# Machine-learning estimates for possibly hypothetical materials (not simulated directly)

compound & space group & system & theory & remark & result \\
\hline
Al$_{6}$SiSb$_{2}$Ir$_{3}$Pt$_{4}$ & I$\bar{4}$m2 & - & ML-r²SCAN+rVV10 & - & E$_{f}$ -0.86 eV per atom \\
Ti3AlRu4 & P4/mmm & - & ML-DFT-r2SCAN & - & E$_{f}$ -0.82 eV per atom \\
Ca$_{3}$V$_{2}$O$_{7}$ & Cm & vanadium on the Ca site & ML-r²SCAN with HSE06 band edges & further charges may be stable & ε(0/1-) − E$_{v}$ 2.17 eV \\
amorphous Al$_{0.82}$Hf$_{0.08}$B$_{0.06}$Si$_{0.04}$O$_{1.56}$ & - & - & ML-r²SCAN+rVV10 & a learned potential made the glass & E 152 GPa \\
PrAl7W4O24 & P1 & (11-1)-oriented surface & ML-DFT-r2SCAN & - & surface energy γ 1.10 J/m^2 \\
barium zirconate (100) [Pm$\bar{3}$m] with a scandium trialuminide (100) [Pm$\bar{3}$m] overlayer & - & - & ML-r²SCAN+rVV10 & this method failed a lab check & separation work 1.73 J/m^2 \\
ThIr$_{5}$(0001) [P6/mmm] with a scandium digermanide (010) [Cmcm] overlayer & - & - & ML-r²SCAN+rVV10 & this method failed a lab check & separation work 5.07 J/m^2 \\
tungsten(111) [Pm$\bar{3}$n] contact on Ag$_{2}$BaS$_{2}$(0001) [P$\bar{3}$m1] & - & - & ML-r²SCAN+rVV10 with HSE06 band edges & this method failed a lab check & Φ$_{Bn}$ 0.06 eV \\
germanium disulphide & P6$_{3}$mc & S on the Ge site (S$_{Ge}$) & ML-DFT-HSE06 & further charges may be stable & ε(1+/0) − E$_{v}$ 0.47 eV \\
elemental tin & I4$_{1}$/amd & La at infinite dilution & ML-DFT-r2SCAN & - & solution energy relative to the elemental solute -1.61 eV \\
silica(100) [P4$_{1}$2$_{1}$2]/ceria(110) [Fm$\bar{3}$m] heterointerface & - & - & ML-r²SCAN+rVV10 with HSE06 band edges & - & barrier height for holes going from SiO$_{2}$ to CeO$_{2}$ -0.40 eV \\
gold(001)–magnesium tungstate ($\bar{1}$11) (wolframite type) interface & - & - & ML-r²SCAN+rVV10 with HSE06 band edges & - & Φ$_{Bn}$ 1.07 eV \\
Mg$_{2}$TaTe$_{3}$PSe$_{3}$ & Pbcm & - & ML-r²SCAN0 & - & static dielectric constant ε$_{0}$ 11.8 \\
amorphous Mg$_{0.51}$As$_{0.27}$Se$_{0.22}$ & - & - & ML-r²SCAN with HSE06's shift & a learned potential made the glass; this method failed a lab check & estimated optical band gap (Tauc) 2.17 eV \\
yttrium vanadate & P2/c & neutral vanadium-site vacancy (v$_{V}$), under vanadium-rich conditions & ML-DFT-r2SCAN & - & formation enthalpy 12.94 eV \\
BaIn2O4 & P21/c & N on O's site & ML-r²SCAN with HSE06 band edges & further charges may be stable & ε(0/1-) − E$_{v}$ 1.61 eV \\